Surrogate-model predictions

Crystal, Symmetry, Case, Method, Result
BeO, -, "mobile interstitial As in charge state +1, wurtzite", estimated HSE06, kinetic barrier to long-range diffusion 1.19 eV
InGaAs2, P-4m2, "Al in interstitial configuration in charge state +1, ordered zinc-blende", ML-HSE06, hopping barrier for long-range diffusion 0.96 eV
bulk hexagonal BN, -, Pd interstitial [+2], ML-estimated r2SCAN, rate-limiting migration barrier 0.4 eV
litharge-type SnO, -, "Mo interstitial, q = +1", ML-predicted r2SCAN, migration energy 0.9 eV
Y2O3, -, "mobile interstitial Co carrying total charge -1, bixbyite", estimated r2SCAN, long-range migration barrier 1.18 eV
wurtzite ZnO, -, 0 state of the Zr_Zn-V_Zn pair, estimated HSE06, migration barrier 1.69 eV
zinc-blende CdTe, -, -2 state of S_Te bound to a nearest-neighbour Te vacancy, estimated HSE06, hopping barrier for long-range diffusion 1.85 eV
LiTaO3, R3c, "Co interstitial, q = +1, rhombohedral", ML-predicted r2SCAN, hopping barrier for long-range diffusion 1.37 eV